# Properties predicted by machine learning for materials that may not exist (not first-principles results)

We ran ML-r2SCAN on the Zr5Pd5Ni2Au8 (110) surface (No. 13) and found that its surface energy σ is 1.54 J/m^2. When the Na2Pb(OH)6 (10-14) surface (No. 148) is calculated with ML-r2SCAN, the ionisation energy is 6.20 eV. We ran ML-r2SCAN on NbMoB2 (No. 26) and found that its K_0 is 296 GPa. When ordered Ba1.5Ca1.5AlAs3 (No. 62) is calculated with ML-r²SCAN+rVV10, the hole effective mass m_p* is 0.68 m_e. We ran ML-HSE06 on ordered Cs0.5Rb0.5TlSe (No. 33) and found that its estimated band gap E_g is 1.86 eV. When the Ru4Pd (115) surface (No. 69) is calculated with ML-r2SCAN, the vacuum work function is 4.99 eV. When MnTiCl6 (R-3) is calculated with ML-r²SCAN+U and HSE06, the static dielectric constant ε_0 is 12.5. We ran ML-r2SCAN on a-SnZrOxNy (Sn:Zr = 57:43, O:N = 68:32) (remark: a learned potential made the glass) and found that its ε(0) is 22.8. When Zn on Cd's site in Cd4Se3S (Pmn21) (in the growth that favours it most) is calculated with ML-r²SCAN+rVV10 with HSE06 band edges (remark: further charges may be stable), the energy of defect formation with the Fermi level at the gap centre is 0.10 eV. When ordered Mg0.5Hg0.5GeAs2 (No. 82) (absolute temperature 300 K) is calculated with ML-r2SCAN, the lattice thermal conductivity κ_l in the absence of isotopic disorder is 2.93 W m-1 K-1. We ran ML-HSE06 + SOC on the MgSe0.1875Te0.8125/AlAs0.5Sb0.5 interface grown on MgS0.3125Te0.6875(001) (remark: this method failed a lab check) and found that its valence-band offset (MgSe0.1875Te0.8125 minus AlAs0.5Sb0.5) is -1.06 eV. We ran ML-r2SCAN on Li2Ca2InSe4 (No. 148) (absolute temperature 300 K) and found that its lattice thermal conductivity κ_l in the absence of isotopic disorder is 2.02 W m-1 K-1. When SrRhMoO6 (C2) is calculated with ML-HSE06, the estimated band gap E_g is 1.69 eV. We ran ML-r²SCAN+rVV10 on C14H9BrOS (P1) and found that its electron effective mass is 5.8 m_e. We ran ML-r²SCAN+D3 on a-As9Sb15Te76 (remark: a learned potential made the glass) and found that its formation energy per atom is 0.07 eV per atom. When TlRuCl6 (No. 15) is calculated with ML-HSE06, the estimated band gap E_g is 1.43 eV. We ran ML-HSE06 on a-MgSiOxNy (Mg:Si = 59:41, O:N = 78:22) (remark: a learned potential made the glass) and found that its estimated gap with tail states is 4.15 eV. When interstitial Mg (Mg_i) diffusion in Mg8Se7O (No. 216) (ion charge: 2, path: the easiest) is calculated with ML-r²SCAN on a learned potential's paths, the diffusion barrier is 1.10 eV. We ran ML-r²SCAN+rVV10 on pyrite-type CuS2(100) on top of orthorhombic TiSi(001), coincidence cell 2 (remark: this method failed a lab check) and found that its separation work is 2.23 J/m^2. When a-Ga0.56La0.44O1.5 is calculated with an ML model of a learned potential, the density ρ is 5.19 g cm⁻³. We ran ML-r²SCAN+rVV10 on tetragonal SrS2(001) on top of tetragonal CuAl2(101) (remark: this method failed a lab check) and found that its separation work is 2.22 J/m^2. When Al at the Ti position in mercury titanate (HgTiO3) (No. 15) is calculated with ML-r²SCAN with HSE06 band edges (remark: further charges may be stable), the transition level ε(1−/0) measured from the VBM is 0.80 eV. When NdNi(SeO4)(OH)3 (No. 62) is calculated with ML-r²SCAN+U (remark: without LO-TO splitting), the maximum zone-center phonon frequency (no LO-TO splitting) is 3775 cm⁻¹. We ran ML-r2SCAN on the Ni2PdSe4 (111) surface (No. 227) and found that its surface energy σ is 0.66 J/m^2. We ran ML-r2SCAN on TbIn3(BO3)4 (R32) and found that its clamped-ion dielectric permittivity ε(∞) is 3.36. When the KTaO3/Ba0.5Pb0.5SnO3 interface grown on SrTiO3(001) is calculated with an ML model of a dielectric-dependent hybrid + SOC (remark: this method failed a lab check), the conduction-band offset (Ba0.5Pb0.5SnO3 minus KTaO3) is -0.19 eV. When Sr and Se on each other's sites in Sr3Cd2P2Se2 (R-3m) (charge: 0) is calculated with ML-r²SCAN+rVV10, the site-exchange energy for two neighboring atoms is 6.71 eV. When the AlAs0.5625P0.4375/Al0.75Ga0.25As0.75Sb0.25 interface grown on GaAs0.875Sb0.125(110) is calculated with ML-HSE06 + SOC (remark: this method failed a lab check), the valence-band offset (AlAs0.5625P0.4375 minus Al0.75Ga0.25As0.75Sb0.25) is -0.68 eV. We ran ML-r²SCAN+rVV10 on orthorhombic ZnGeN2(100) on top of orthorhombic NdRhO3(100) (remark: this method failed a lab check) and found that its separation work is 2.52 J/m^2. When the H interstitial in ordered Mg0.5Zn0.5SiAs2 (No. 82) is calculated with an ML model of the study of a defect (r²SCAN, against HSE06's band edges) (remark: further charges may be stable), the defect formation energy for a midgap Fermi level, minimized over the allowed atomic chemical potentials is 1.71 eV. When a-Si0.72B0.2Zn0.08O1.82 is calculated with ML-r²SCAN+rVV10 (remark: a learned potential made the glass), the density ρ is 2.30 g cm⁻³. When a-Zr0.45Ti0.43Ca0.12O1.88 is calculated with ML-r²SCAN+rVV10 (remark: a learned potential made the glass), the formation energy per atom is -3.49 eV per atom.